According to ML-r²SCAN+rVV10, amorphous Al51Sn49 oxide (remark: a learned potential made the glass) has an E_form of -2.4 eV atom⁻¹.

At the ML-r²SCAN+rVV10 level, TaScF2 in #13 shows a formation energy per atom of -2.6 eV atom⁻¹.

At the ML-r2SCAN meta-GGA level, Pd2Si5 in C2/m shows a formation energy per atom of -0.1 eV atom⁻¹.

At the ML-r2SCAN meta-GGA level, InSc7Li24O24 in #107 shows a static dielectric constant of 14.

At the ML-r²SCAN, quasi-harmonic to first order level, MgLa2BaO5 in #140 shows an α_V/3 at 300 K (r2SCAN) of 14 ppm/°C.

At the ML-HSE06 hybrid DFT level, Ag4MgHf2OF12 in C2/m shows an estimated band gap E_g of 3.9 eV.

According to ML-r²SCAN with HSE06's shift, glassy Mg–Si–B–O–N (25.1 at.% Mg, 16.1 at.% Si, 3.6 at.% B, 40.3 at.% O and 14.9 at.% N) (remark: a learned potential made the glass; this method failed a lab check) has an estimated E_g (Tauc) of 4.9 eV.

According to ML-r2SCAN meta-GGA, Ca3Al2S6 in C2/c (remark: without LO-TO splitting) has a highest phonon wavenumber at q = 0 (without LO–TO splitting) of 519 cm^-1.

At the ML-r²SCAN+rVV10 level, C13H4O2S5 in #2 shows a hole effective mass m_p* of 4 m_e.

According to ML-r2SCAN meta-GGA, the (10-10) PtCa2O4 surface in #189 has an ionization energy of 4.4 eV.

At the ML-r²SCAN+rVV10 level, I4/mmm HfH2(101) on Pbcn CaB2O4(001) (remark: this method failed a lab check) shows a work of separation of 0.6 J m-2.

At the ML-r2SCAN meta-GGA level, Pd in Al at 400 K shows an intergranular segregation free energy of -0.4 eV.